Machine-learning estimates for materials that may not exist (not calculations):

Task: estimate the ML-r2SCAN meta-GGA result for Rb₂BiEuO₄ [#176].
Answer: hole mass 6 m_e

Q: What does ML-r2SCAN meta-GGA give for the La–Ge exchange defect in La₂HfIn₃Ge₆ [#139] (charge: 0)?
A: The energy to exchange two nearby atoms is 2.3 eV.

Q: What does ML-r2SCAN meta-GGA give for the AgCrZrSe₄(101) surface [#74]?
A: The surface energy is 0.5 J/m².

Task: estimate the ML-r²SCAN+rVV10 result for a-In₆Ge₄₃Te₃₃Se₁₈ (remark: a learned potential made the glass).
Answer: formation energy 0.0 eV/atom

Q: What does ML-r2SCAN meta-GGA give for LuHf₂TiRu₄ [#166]?
A: The plasma frequency is 4.9 eV.

Task: estimate the ML-HSE06 + spin-orbit coupling result for In₀.₅₆₂₅Al₀.₄₃₇₅As₀.₈₇₅Sb₀.₁₂₅/Al₀.₁₂₅Ga₀.₈₇₅As₀.₆₂₅Sb₀.₃₇₅ grown on InP(001) (remark: this method failed a lab check).
Answer: hole barrier from the first layer into the second -0.3 eV

Task: estimate the ML-r²SCAN with HSE06 band edges result for a F_Se center in Sr₂SeF₂ [#139] (remark: further charges may be stable).
Answer: transition level above valence band (+1/0) 2.9 eV

Q: What does ML-HSE06 + spin-orbit coupling give for InP₀.₄₃₇₅As₀.₅₆₂₅/In₀.₃₇₅Al₀.₆₂₅As₀.₄₃₇₅Sb₀.₅₆₂₅ grown on GaSb(001) (remark: this method failed a lab check)?
A: The hole barrier from the first layer into the second is -0.2 eV.

Q: What does ML-r2SCAN meta-GGA give for LaTi₁₄AlO₃₂ [#71]?
A: The mean electron effective mass is 6 electron masses.

Task: estimate the ML-r2SCAN meta-GGA result for a neutral V_O center in YRuO₃ [#62] (O-rich growth conditions).
Answer: formation energy 4.4 eV

Q: What does ML-r²SCAN+rVV10 give for CoSi₂(111) covered by SiC(110) (F4̄3m) (remark: this method failed a lab check)?
A: The work of separation is 3.2 J/m².

Task: estimate the ML-r²SCAN+rVV10 result for the BiBr₂Cl(001) surface [#12] (from the bulk band edges).
Answer: ionization potential 7.4 eV